Predictions of a model fitted to DFT (not simulated directly)

Calculations on the β-Al0.25In0.5Ga1.25O3/β-AlIn0.5Ga0.5O3 interface, (010) orientation, at the in-plane lattice constant of β-AlIn0.5Ga0.5O3 with an ML model of a dielectric-dependent hybrid+SOC (remark: this method failed a lab check) yield a valence band discontinuity ΔE_v (positive if higher in the first layer) of 0.19 eV.
With ML-r2SCAN, we obtain for Rb2CaC2O6 (P-1, #2) a hole effective mass m_p* of 6.0 m0.
Calculations on LaAuW2Se8 (P2/c) with ML-r2SCAN yield an estimated energy band gap of 0.51 eV.
Calculations on Mn2CuS4 (Fd-3m, #227) with ML-r2SCAN yield a plasma frequency of 2.34 eV.
Calculations on ML GeS supported on IrTe2 with ML-r2SCAN+rVV10 with HSE06 band edges (remark: this method failed a lab check) yield a Schottky barrier Φ_n of 1.69 eV.
Calculations on glassy Ti0.82Nb0.07Al0.06Ge0.05O2 with ML-r2SCAN+rVV10 (remark: a learned potential made the glass) yield a formation energy of -3.18 eV/atom.
With ML-HSE06, we obtain for the v_Se defect in Al5GaSe6 (C2/m, #12) (remark: further charges may be stable) a trap level E_t − E_v (0/-) of 1.39 eV.
Calculations on LiO2 (Cccm, #66) with ML-r2SCAN (remark: without LO-TO splitting) yield a maximum zone-center phonon frequency (no LO-TO splitting) of 1253 cm⁻¹.
With ML-r2SCAN, we obtain for a dilute Bi solute in La (P63/mmc) a heat of solution with respect to the pure elemental solute of -2.14 eV.
Calculations on non-crystalline Fe0.64Si0.07C0.29 with ML-r2SCAN (remark: a learned potential made the glass) yield a formation energy of 0.23 eV/atom.
With ML-r2SCAN+rVV10, we obtain for two-layer WCu2Te4 (remark: this method failed a lab check) an energy per unit area required to separate the layers of 0.338 J/m2.
Calculations on β-Al0.75Ga1.25O3/β-Al0.5In0.25Ga1.25O3 on β-Ga2O3(−201) with an ML model of a dielectric-dependent hybrid+SOC (remark: this method failed a lab check) yield a valence band discontinuity ΔE_v (positive if higher in the first layer) of -0.26 eV.
With ML-HSE06, we obtain for Fe2LiS3 (Pnma, #62) an estimated energy band gap of 2.23 eV.
Calculations on the (2-1-11) surface of BaPdRhO6 (P312) with ML-r2SCAN yield an ionization potential (IP) of 5.60 eV.
Calculations on AlCuLa2O6 (Pmna, #53) with ML-r2SCAN yield an estimated energy band gap of 0.81 eV.
Calculations on Ir2Cr3KS8 (C2/m, #12) with ML-r2SCAN yield a hole effective mass m_p* of 1.89 m0.
With ML-HSEsol, we obtain for SnCdNa2Te4 (I-4, #82) a total (electronic + ionic) dielectric constant of 8.4.
Calculations on Li3Cu2Ge2Pt (P-6m2) with ML-r2SCAN yield a formation energy of -0.39 eV/atom.
With ML-r2SCAN+rVV10, we obtain for KLaO2(0001) covered by Li(110) (remark: this method failed a lab check) a work per unit area to separate the interface into two free surfaces of 0.16 J/m2.
With ML-RPBE, we obtain for a (211)-oriented SnAu2Ca2 surface (P4/mbm, #127) a RPBE adsorption energy of CO of -0.44 eV.
Calculations on La2Si2O7 (P1, #1) with ML-r2SCAN, quasi-harmonic to first order yield an average linear CTE at 300 K (r2SCAN) of 7.3 10⁻⁶/K.
Calculations on Tb6WI12 (R-3) with ML-HSE06 (remark: 4f levels left out) yield an estimated energy band gap of 0.82 eV.
With ML-r2SCAN, we obtain for the Si(001)–ErZn12 interface, with S segregation an interfacial energy of 0.74 J/m2.
Calculations on Sr2Ra2Po2As6O23 (P-1, #2) with ML-r2SCAN yield a hole effective mass m_p* of 7.5 m0.